ML estimates for known or invented materials (not simulated directly)

* Zr3Cu2PdZn2Al (space group Amm2): ML-r2SCAN plasma energy ħω_p 3.05 eV
* orthorhombic Hf5Ru6Sb (space group Immm, No. 71): ML-r2SCAN plasma energy ħω_p 2.62 eV
* Ag6Zr2O3N (space group C2/m): ML-r2SCAN plasma energy ħω_p 3.75 eV
* Ru3Co (space group P63/mmc): ML-r2SCAN, from the Fermi surface mean plasma frequency 4.75 eV
* Cu6ZnAl6 (space group Immm): ML-r2SCAN plasma energy ħω_p 5.66 eV
* TiMnAg (space group P4/nmm): ML-r2SCAN plasma energy ħω_p 3.22 eV
* rhombohedral AuV3S6 (space group R-3, No. 148): ML-r2SCAN plasma energy ħω_p 1.50 eV
* hexagonal Cu3As (space group P6_3cm, No. 185): ML-r2SCAN plasma energy ħω_p 2.65 eV